Surrogate-model predictions

B1 MgO, nearest-neighbor pair of a K_i interstitial and aluminum in place of one magnesium atom by ML-estimated HSE06 => binding energy (positive if they attract) (Al_Mg(+1) + K_i(+1) → Al_Mg–K_i(+2)) -0.31 eV
α-Al2O3, Be_Al-O_i complex by surrogate HSE06 => binding energy (positive if they attract) (between neutral defects) 1.6 eV
bixbyite In2O3, 1NN complex of a single O vacancy with one Ca atom in place of a host In atom by ML-predicted HSE06 => complex binding energy for total charge +1 1.02 eV
cubic CdTe, complex of an Ag_Cd substitution and La in place of one Cd atom by surrogate HSE06 => binding energy (positive if they attract) (Ag_Cd(-1) + La_Cd(+1) → Ag_Cd–La_Cd(0)) 0.31 eV
α-quartz SiO2, P on Si's site next to Zn on Si's site by estimated HSE06 => energy released by the reaction P_Si(+1) + Zn_Si(-1) → P_Si–Zn_Si(0) 1.63 eV
diamond-cubic Ge (Fd-3m), Ga_Ge-Te_Ge complex by surrogate HSE06 => Fermi-level-dependent binding energy at mid-gap 0.83 eV
bulk 2H-WSe2, nearest-neighbor pair of a Se_W substitution and Ge at a W site by estimated HSE06 => defect-pair binding energy for Ge_W(0) + Se_W(0) → Ge_W–Se_W(0) 0.05 eV
zinc-blende GaAs, copper atom occupying a gallium site next to a molybdenum atom occupying a gallium site by ML-predicted HSE06 => binding energy (positive if they attract) (Fermi level at the conduction band's bottom) -0.03 eV
zinc-blende GaP (F-43m), Al substituting for Ga paired with an interstitial Cr atom at nearest-neighbour distance by ML-HSE06 => fixed-charge binding energy for Al_Ga(0) + Cr_i(+1) → Al_Ga–Cr_i(+1) 0.12 eV
β-Si3N4, Nb_Si-V_Si pair by ML-HSE06 => binding energy associated with Nb_Si(0) + v_Si(-3) → Nb_Si–v_Si(-3) 3.04 eV
c-BN, F on N's site next to a vacancy of B by estimated HSE06 => binding energy (positive if they attract) (Fermi level at mid-gap) 5.17 eV
tetragonal SrTiO3, one Ag atom in place of a host Ti atom and the Ca_Sr substitutional defect side by side by estimated HSE06 => binding energy of the pair in charge state -1 0.04 eV
wurtzite BeO, complex of sulfur replacing an oxygen atom and the beryllium vacancy by estimated HSE06 => energy gain upon S_O(0) + v_Be(-2) → S_O–v_Be(-2) 1.14 eV
InGaZnO4 (P2/m), nearest-neighbour configuration of Ba substituting for Ga and Na substituting for Ga, an ordered alloy by surrogate HSE06 => pair binding energy at total charge -2 0.56 eV
HfO2 (Pca21), complex of aluminum replacing a hafnium atom and molybdenum at a hafnium site by estimated HSE06 => binding energy evaluated at the host's own trapped hole's level 0.17 eV
wurtzite GaN, first-neighbour pair formed by In at a site normally held by Ga and La on the Ga sublattice by estimated HSE06 => binding energy when E_F lies at mid-gap -0.04 eV
In0.5Ga0.5As, with In and Ga in alternate (001) planes (the real alloy is mostly random), N on As's site next to Si on In's site by surrogate HSE06 => equilibrium binding energy at the conduction band's bottom -0.1 eV
litharge-type SnO, manganese replacing a tin atom next to zinc on the tin site by ML-estimated HSE06 => fixed-charge binding energy (q = +1) 0.31 eV
zinc-blende BAs, Cl at an interstitial site and the C-on-As substitution side by side by surrogate HSE06 => association energy for C_As(-1) + Cl_i(+1) → C_As–Cl_i(0) 1.56 eV
tetragonal rutile SnO2, C occupying one O site adjacent to the H_i defect by ML-predicted HSE06 => binding energy (positive if they attract) (Fermi level at the conduction band's bottom) 1.15 eV
cubic ZnS, complex of Y on the Zn site and a vacancy on the Zn site by ML-predicted HSE06 => energy lowering upon pairing, Y_Zn(+1) + v_Zn(0) → Y_Zn–v_Zn(+1) 0.57 eV
sinoite (Si2N2O), Re on Si's site next to interstitial Ni by surrogate HSE06 => energy released by the reaction Re_Si(+1) + Ni_i(0) → Re_Si–Ni_i(+1) 0.84 eV
zircon-type HfSiO4, nearest-neighbour configuration of Br at a site normally held by O and the Zr_Hf substitutional defect by estimated HSE06 => binding energy with pair and constituents neutral 0.84 eV
wurtzite AlN, Ge substituting for Al next to K substituting for Al by surrogate HSE06 => neutral binding energy 4.47 eV